Rough figures, taken from calculations and perturbed at random

Task: estimate the approximate HSE06 result for interstitial Ti atoms, q = +4 in GeO2 (rutile) (remark: In r2SCAN a form with the displaced host atom further from the guest, or the host further rearranged, lies up to 0.3 eV below the lowest compact form).
Answer: activation energy for migration (along [0 0 1]) 0.93 eV

Q: What does approximate r2SCAN give for Li(i)^+1 in GaN [P63mc] (wurtzite)?
A: The activation energy for migration (along [0 0 1]) is 0.96 eV.

Q: What does approximate HSE06 give for a complex of a C_O substitution and a vacant oxygen site in m-ZrO2?
A: The 0/-1 level relative to the VBM is 3.8 eV.

Q: What does approximate HSE06 give for Mo substituting for In next to substitutional Zn on the In site in bixbyite In2O3 (remark: at or just beyond a band edge in HSE06)?
A: The distance of the +1/0 level below the conduction band is 0 eV.

Task: estimate the approximate HSE06 result for the interstitial Br atom carrying total charge -1 in SiC (3C) (remark: The final single points moved r2SCAN's barrier by -0.14 eV, so it depends on the k-points, or on which electronic state a run finds).
Answer: rate-limiting migration barrier (in all three dimensions) 1.72 eV

Task: estimate the approximate HSE06 result for one H atom in an interstitial position and Ga on the Al sublattice side by side in 2H-AlN.
Answer: binding energy (positive if they attract) (Fermi level at the valence band's top) 0 eV

Task: estimate the approximate HSE06 result for a nearest-neighbor pair of a Zr atom occupying a Hf site and Si on the Hf site in monoclinic HfO2 (remark: some electrons of Si_Hf–Zr_Hf(-2) may be the host's own; some electrons of Si_Hf(-2) may be the host's own).
Answer: pair binding energy for a Fermi level at the conduction band's bottom -0.38 eV

Task: estimate the approximate r2SCAN result for the interstitial Na atom in the +1 charge state in WS2 (bulk 2H) (remark: r2SCAN's barrier changed by -0.16 eV from the smaller supercell to the larger, so it may not be converged in the cell's size).
Answer: migration barrier (within the (0 0 1) plane) 1.62 eV

Q: What does approximate r2SCAN give for Pt on interstitial sites carrying total charge 0 in wurtzite ZnO?
A: The diffusion barrier (within the (0 0 1) plane) is 1.31 eV.

Task: estimate the approximate HSE06 result for a nearest-neighbor pair of interstitial hydrogen and nitrogen substituting for germanium in germanium (remark: N_Ge–H_i(-1) may not be converged; at or just beyond a band edge in HSE06).
Answer: -1/-2 charge-state transition energy above the VBM 0.77 eV

Task: estimate the approximate HSE06 result for a complex of a La_Zr substitution and a W_Hf substitution in Hf0.5Zr0.5O2 in hafnia's polar orthorhombic form, with Hf and Zr in alternate (001) planes.
Answer: binding energy of the pair in charge state -3 0.32 eV

Q: What does approximate HSE06 give for the Al_Ti-H_i pair in anatase TiO2?
A: The binding energy (positive if they attract) (Al_Ti(-1) + H_i(+1) → Al_Ti–H_i(0)) is 0.3 eV.